compound, space group, theory, lowest plasma frequency [eV]
orthorhombic Y3Sc, Pnna, ML-r²SCAN, 2.1
orthorhombic Ca3Ir2Mg3, Cmcm, ML-r²SCAN, 2.6
trigonal Ir3Fe2Co, P-3m1, ML-r²SCAN, 2.8
tetragonal Ba2MgSc5, I4/mmm, ML-r²SCAN, 0.9
hexagonal Y9Mg12Ga4Cu3Pt4Rh4, P-6, ML-r²SCAN, 2.1
monoclinic Sc8GaIn2, C2/m, ML-r²SCAN, 1.2
tetragonal La2SbBi4, I4/mmm, ML-r2SCAN+rVV10, 4.2
monoclinic Zn12As7Te2, Cm, ML-r²SCAN, 1.3
Sc3Zn4As2, C2/m, ML-r²SCAN, 2.6
rhombohedral ScTi3Fe8, R3m, ML-r2SCAN+rVV10, 3.3
orthorhombic Er2Si4Sn6SbRh11, Cmmm, ML-r²SCAN, 1.9
tetragonal Ca2MnCu9, P4/mmm, ML-r²SCAN, 4.1